To the reader: each result here is what a machine-learned model estimates the named functional would give, not a calculation or measurement. Some random noise has been added.

For an extra Hf atom between lattice sites and the Sr_Ge substitutional defect side by side in SiGe (remark: all defects neutral), the estimated HSE06 pairwise binding energy is 2.67 eV.
For interstitial vanadium immediately neighbouring substitutional N in Si, the estimated HSE06 binding energy (cost of moving the two defects far apart, all species neutral) is 2.3 eV.
For the Ru interstitial held at the Sb4V cluster in Si, we find the estimated HSE06 trapping energy (energy released when the neutral cluster binds one more neutral interstitial) to be 1.5 eV.
With the estimated HSE06 functional, the defect-pair binding energy (all species neutral, positive for attraction) for a single Fe interstitial in the first coordination shell of one Sb atom in place of a host Ge atom in SiGe, ordered as zinc blende (the real alloy is random) works out to 0.4 eV.
Estimated HSE06 predicts the binding energy (cost of moving the two defects far apart, all species neutral) for the Se-on-Ge substitution and the H_i defect in adjacent positions in the Ge lattice to be 1.6 eV.
Evaluating the interstitial trapping energy for an interstitial W atom trapped by a vacant site bordered by three Be in substitutional positions in Si (remark: all defects neutral) with estimated HSE06 gives 2.2 eV.
The binding energy of the added interstitial that estimated HSE06 assigns to an interstitial Zr atom trapped by a vacancy whose nearest neighbours include three N in Ge (Fd-3m) (remark: all defects neutral) is 4.5 eV.
